Task: estimate the ML-DFT (r2SCAN) result for monoclinic MnHg₂In₄Sn₂ in P2/m.
Answer: compression modulus 44.8 GPa